Calculated results with some random noise added

monoclinic HfO2 (P21/c), Ti on Hf's site next to interstitial N by approximate HSE06 (remark: Ti_Hf–N_i can rearrange into a lower defect) => transition level (1+/1−) above E_v 3.01 eV
HfZrO4 (Pc), Al on Zr's site next to F on O's site, an ordered alloy by approximate HSE06 => donor level (1+/0) above E_v 0.42 eV
corundum aluminum(III) oxide, S_{i} migration, 2+ charge state by approximate HSE06 => migration barrier for 3D percolation 2.02 eV
diamond cubic elemental silicon (Fd-3m), Ni–Ge defect pair (Ni_{i}–Ge_{Si}) by approximate HSE06 (remark: Ge_Si–Ni_i(+1) is lower with its parts further apart; Ge_Si–Ni_i(0) is lower with its parts further apart) => donor level (1+/0) below E_c 1.6 eV
monoclinic zirconium(IV) oxide (P2_1/c), F–Cl defect pair (F_{i}–Cl_{O}) by approximate HSE06 => transition level (2+/0) above E_v 1.19 eV
wurtzite aluminium nitride, Sc–Ga defect pair (Sc_{Al}–Ga_{Al}) by approximate HSE06 (remark: at or just beyond a band edge in HSE06) => acceptor level (0/1−) above E_v 5.01 eV
4H-SiC (P63mc), As on Si's site next to O on C's site by approximate HSE06 => binding energy for neutral pair from neutral constituents (isolated defects minus complex) 1.4 eV
rutile germanium(IV) oxide, N–Ga defect pair (N_{O}–Ga_{Ge}) by approximate HSE06 (remark: Ga_Ge–N_O(+4) may not be converged; Ga_Ge–N_O(+3) has rearranged away from the named sites) => transition level (4+/3+) above E_v 1.48 eV
β-gallium sesquioxide, Ag_{i} migration, 1+ charge state by approximate r2SCAN => migration barrier height along [0 1 0] 0.27 eV